Estimated by a model fitted to DFT

ML-estimated HSE run on GaN (gallium nitride), complex of boron incorporated on the gallium sublattice and lutetium incorporated on the gallium sublattice (remark: shallow levels aren't counted) finished: transition level above valence band (+1/0) = 0.31 eV
estimated r²SCAN run on TiN (space group Fm-3m), He migration by the interstitial mechanism, rock-salt finished: migration barrier = 0.5 eV